# ML estimates

When R-3m RbErO2(10-14) on Pmn21 AgCd2GaS4(110) is calculated with ML-r2SCAN+rVV10 with HSE06 band edges (remark: 4f levels left out), the CBM of the film relative to the substrate is 2.62 eV.